Approximate values from a learned model for materials that may not exist (not first-principles results):

Q: What does ML-r²SCAN+rVV10 give for the W(110)–TiSi2(010) (C49 structure) interface (remark: this method failed a lab check)?
A: The work of separation W_sep is 4.47 J/m².

Q: What does ML-r²SCAN+rVV10 give for the RuAl(110)–MgF2(110) (rutile structure) interface (remark: this method failed a lab check)?
A: The work of separation W_sep is 0.58 J/m².